Estimates from a network trained on simulations for possibly hypothetical materials (not simulated directly)

Within ML-r²SCAN+rVV10, amorphous Bi0.55Zn0.34Pb0.11O1.275 (remark: a learned potential made the glass) is found to have a ρ of 7.78 g/cc.
Al at the In position (AlIn) in AgMg2InS4 (silver magnesium indium sulfide) (#8) was studied in ML-HSE06 (remark: further charges may be stable), where its ε(0/-) − Ev equals 1.91 eV.
the largely disordered Tc3Sr/HfO2 interface was studied in ML-r²SCAN (remark: a learned potential made the glass), where its W_sep (unrelaxed) equals 3.36 J m⁻².
Within ML-r²SCAN, a dilute Co solute in Zr (P63/mmc) is found to have an enthalpy of solution from the pure element of 1.00 eV.
Within ML-r²SCAN, Rh and Co on each other's sites in Y6Co2Rh (C2/m) (charge: 0) is found to have a defect formation energy E_form of a closely spaced antisite pair of 0.03 eV.
Within ML-r²SCAN+rVV10, amorphous silicon calcium oxynitride (Ca/(Si+Ca) = 0.11, N/(N+O) = 0.5) (remark: a learned potential made the glass) is found to have a formation energy E_f of -1.98 eV/atom.
Within ML-r²SCAN with HSE06 band edges, the Ti5Si3/β-Ga2O3(100) interface (remark: this method failed a lab check) is found to have a Schottky barrier to the conduction band of 0.14 eV.
A vacant O site (VO) in Ge(SeO3)2 (#14) was studied in ML-DD-RSH-CAM (remark: further charges may be stable), where its ε(0/-) − Ev equals 5.87 eV.
Within ML-r²SCAN+rVV10, La2AgFeSe5 (lanthanum silver iron selenide) (#36) is found to have a G of 25.2 GPa.
The (111) surface plane of RuOsSi3 (ruthenium osmium silicide) (#60) was studied in ML-r²SCAN, where its surface energy equals 2.12 J m⁻².
A single Sr ↔ Ti site swap in SrTi3Bi4 intermetallic (#69) (charge: 0) was studied in ML-r²SCAN+rVV10, where its defect formation energy E_form of a closely spaced antisite pair equals 1.94 eV.
Within an ML model of the study of adsorption in HSE06 (starting from r²SCAN's structures), the (103) surface plane of VFe3C (vanadium iron carbide) (#123) is found to have a ΔE_S* (HSE06) of -2.86 eV.
Within ML-r²SCAN, non-crystalline Al–Si–La–O (16.8 at.% Al, 13.8 at.% Si, 6.7 at.% La and 62.8 at.% O) (remark: a learned potential made the glass) is found to have a static dielectric constant of 9.2.
R-3m PtCoO2(0001) on P-3m1 MgCl2(0001) was studied in ML-r²SCAN+rVV10 with HSE06 band edges (remark: this method failed a lab check), where its Schottky barrier to the conduction band equals 1.98 eV.
Within ML-r²SCANh, Hf3W2O12 (hafnium tungsten oxide) (#60) is found to have a formation enthalpy of -3.08 eV/atom.
The (001) surface of Ba2Ca(BO3)2 (C2/m) was studied in ML-r²SCAN, where its surface energy equals 0.63 J m⁻².